Estimates for ideal, clean interfaces

Formula	Theory	Remark	Result
C2/m CoGe(100) on Pm-3m HoTl(100)	estimated r2SCAN+rVV10	-	separation work 3.5 J/m²
TmAu(111) grown on Co2MnSn(111)	estimated r2SCAN+rVV10	-	separation work 3.3 J/m²
AlInAs2(112) [zincblende (110)] grown on CdSnAs2(110)	estimated r2SCAN+rVV10	-	separation work 1.5 J/m²
Fm-3m Al(110) on R-3c GaF3(10-14)	estimated r2SCAN+rVV10	this method failed a lab check: work of separation	separation work 1.7 J/m²
BaSe3(100) grown on hexagonal BN(0001)	estimated r2SCAN+rVV10	-	separation work 0.2 J/m²
RbSmO2(0001) grown on BiPO4(10-10)	estimated r2SCAN+rVV10	-	separation work 0.5 J/m²
CoAl(110)/B-terminated ScB2(11−21) (aluminium diboride structure)	estimated r2SCAN+rVV10	this method has passed no lab check, and failed one on pairs that react	ideal work of separation (W_sep) 4.1 J/m²
Y4C5(010) grown on ScAl3(110)	estimated r2SCAN+rVV10	-	separation work 2.4 J/m²
Pm-3m ZrRu(110) on Im-3m Ta(110)	estimated r2SCAN+rVV10	-	separation work 5.3 J/m²
Sc5Si3(10-10) grown on Gd2BiO2(103)	estimated r2SCAN+rVV10	-	separation work 2.4 J/m²
Fm-3m Pd(111) on P63/mmc MnSb(10-10)	estimated r2SCAN+rVV10	-	separation work 2.8 J/m²
Fddd RuAl2(111) on Pnma GdScO3(110)	estimated r2SCAN+rVV10	-	separation work 1.6 J/m²